Surrogate-model predictions

According to ML-r2SCAN+rVV10, a film of cerium (111) on germanium dioxide (0001) (quartz type) (remark: this method failed a lab check: a work of adhesion's change between two substrates) has an interfacial cleavage energy of 0.8 J/m^2.

At the ML-r2SCAN+rVV10 level, YCo5 (11-21) [P6/mmm] grown on Y5Ge3 (10-10) [P6_3/mcm] shows a work of separation (WoS) of 3.1 J/m^2.

According to ML-r2SCAN+rVV10, Fm-3m Co2MnAl(100) on Cmcm CrB(010) has a work of separation (WoS) of 6.3 J/m^2.

According to ML-r2SCAN+rVV10, gold (100) [Fm-3m] grown on cadmium telluride (110) [F-43m] (remark: this method failed a lab check: work of separation) has a work of separation (WoS) of 1 J/m^2.

At the ML-r2SCAN+rVV10 level, Immm K2PtS2(011) on R-3m GaGeTe(0001) shows a work of separation (WoS) of 0.3 J/m^2.

At the ML-r2SCAN+rVV10 level, strontium pyroniobate (010) [Cmc2_1] grown on barium titanate (100) [P4mm] shows a work of separation (WoS) of 1.4 J/m^2.

At the ML-r2SCAN+rVV10 level, platinum (110) [Fm-3m] grown on Cu2SiSe3 (010) [Cc] (remark: this method failed a lab check: work of separation) shows a work of separation (WoS) of 2.4 J/m^2.

At the ML-r2SCAN+rVV10 level, a film of yttrium (0001) on sinoite-structured disilicon dinitride oxide (110) (remark: this method failed its lab check) shows an interfacial cleavage energy of 2.8 J/m^2.